Estimates, from a fitted model

# ML-estimated elastic constant C12 [GPa]; ML-estimated bulk modulus [GPa]; ML-estimated Debye temperature [kelvins]; ML-estimated formation enthalpy [eV/at.]; ML-estimated thermal conductivity κ [W/(m K)]
Mn3GaAs3: 30.9, 52, 266, -0.35, 3.1
La2N3: 75, 104, 325, -1.25, 3.1
Zn(NO3)2: 26.1, 27.1, 280, -0.63, 2.0
Rb2AgTbCl6: 16.7, 24.6, 173, -2.12, 0.53
Cs2TbAgCl6: 17.6, 26.4, 170, -2.19, 0.46
AgCdF3: 58, 72, 249, -1.87, 1.7
Al0.8Co6.32W0.8448Nb0.0352: 170, 208, 454, -0.09, 20
MnSn: 34.2, 62, 295, -0.09, 8
tetragonal Fe1.54Pd3.46 (#87): 133, 181, 315, -0.15, 55
Sb5.21Te1.79Mo3: 72, 110, 290, -0.18, 4.2
W0.7Nb0.3: 185, 270, 354, -0.04, 120
Eu12Tc4P6O17: 64, 99, 330, -2.74, 2.3
S0.01Tl0.99: 33.6, 30.8, 76.4, 0.00, 37
Mo3Sb3.7Te3.3: 60, 93, 274, -0.22, 3.5
Mg0.9Mn0.1O2H2: 45.2, 43.6, 565, -1.84, 7.8
CdCl: 19.8, 23.1, 160, -0.98, 1.3
cubic CaBr2O6 (#205): 20.2, 31.7, 284, -0.78, 2.0
Fe0.08Ni0.92: 142, 191, 458, -0.05, 90
Ni0.7Cu0.3: 137, 170, 426, -0.02, 130
LiCdI3: 13.6, 17.9, 131, -0.97, 0.49
Rb2SeBr6: 11.9, 16.1, 138, -1.03, 0.56
Hf0.94Y0.06O1.909: 152, 195, 465, -3.90, 4.6
CoTiS3 (R-3c): 47.6, 80, 388, -1.07, 2.4
Sr9Al3InAs10: 25.0, 46.5, 257, -1.11, 1.1